# Surrogate-model predictions for known or invented materials

ML-r2SCAN+rVV10 predicts that Np4Br3Cl9F4 in P-43m has a formation energy of -2.52 eV per atom. ML-r2SCAN+rVV10 predicts that triclinic Mn$_{11}$TcTe$_4$Se$_8$ in P1, No. 1 has a formation energy of -0.66 eV per atom. ML-r2SCAN+U gives monoclinic Ni$_4$As$_2$PbSe$_2$O$_{12}$ in P2$_1$, No. 4 a formation energy of -1.27 eV per atom. ML-r2SCAN+U gives trigonal HgVSeO$_6$ in P312, No. 149 a formation energy of -1.23 eV per atom. ML-DFT (r2SCAN) gives tetragonal CuMg$_2$InS$_4$ in I-42m, No. 121 a formation energy of -1.13 eV per atom. ML-DFT (r2SCAN) predicts that tetragonal Ti$_{12}$CuRh$_3$ in P4/mmm, No. 123 has a formation energy of -0.32 eV per atom. ML-r2SCAN+rVV10 gives orthorhombic KAu$_3$GeS$_4$ in P2$_1$2$_1$2$_1$, No. 19 a formation energy of -0.48 eV per atom. ML-DFT (r2SCAN) predicts that rhombohedral CaSc$_6$SiO$_{12}$ in R-3, No. 148 has a formation energy of -3.65 eV per atom. ML-DFT (r2SCAN) predicts that rhombohedral Ba$_{12}$IrAu$_6$ in R-3, No. 148 has a formation energy of -0.53 eV per atom. ML-DFT (r2SCAN) gives Pr3SmFe4C8 in Amm2 a formation energy of -0.22 eV per atom. ML-DFT (PBEsol) predicts that ThAu34B70 in P6/m has a formation energy of 0.05 eV per atom. ML-DFT (r2SCAN) predicts that monoclinic La$_2$Sc$_3$Rh$_2$ in C2/m, No. 12 has a formation energy of -0.55 eV per atom. ML-DFT (r2SCAN) predicts that LaScGa6 in P4/mmm has a formation energy of -0.48 eV per atom. ML-DFT (r2SCAN) gives rhombohedral Ti$_3$Ga$_3$Pd$_2$Rh in R3m, No. 160 a formation energy of -0.68 eV per atom. ML-DFT (r2SCAN) gives IrBi2GaCa2 in Pnma a formation energy of -0.63 eV per atom. ML-DFT (r2SCAN) predicts that monoclinic KLi$_3$GaAs$_2$ in C2, No. 5 has a formation energy of -0.66 eV per atom.